Estimates, from a fitted model

For each compound: ML-estimated atomic volume [Å³ per atom]; ML-estimated heat of formation [eV/atom]; ML-estimated highest Γ-point phonon frequency [meV]
LuZn10Os2 intermetallic: 15.25, -0.20, 33.9
zirconium antimonide ZrSb: 23.9, -0.90, 28.2
CsNbPS6: 27.0, -0.88, 78.4
potassium barium carbide K7Ba4C45 [P-1]: 14.56, -0.03, 228
CSClF3: 17.81, -1.02, 168
tantalum titanium aluminum carbide Ta2.25Ti0.75Al0.77C2 [P6_3/mmc]: 12.82, -0.74, 84.9
Tb3GeN: 20.8, -1.20, 48.6
strontium platinum sulfide SrPt2S3: 21.5, -1.04, 44.4
samarium bismuth oxide Sm3Bi5O12: 16.35, -2.22, 79.0
KLa5O2Cl10: 25.2, -3.00, 51.7
K6Fe2C4SO16: 13.83, -1.88, 194
cesium niobium vanadium chloride CsNb3VCl11: 23.8, -1.67, 52.7
VTeF9: 14.84, -2.40, 103
La7BP2O17 [P2_1/c]: 14.54, -3.57, 147
lithium lanthanum gallium oxide Li11La12Ga3O28: 12.34, -3.06, 82.0
Sr2CO5: 14.21, -2.50, 197
SnN4Cl6O6F10: 17.47, -0.66, 210
KCa2CrB4O10: 11.44, -2.82, 171
SrNdCuO2(AlO3): 11.94, -2.93, 90.3
BiHWSeO7: 13.39, -1.44, 194
C7BrOF4: 13.66, -0.59, 251
NdHN4O12: 12.39, -0.88, 267
H4PbY3ClO2: 14.74, -1.82, 179
NaZnP2HBrO7: 12.67, -2.14, 260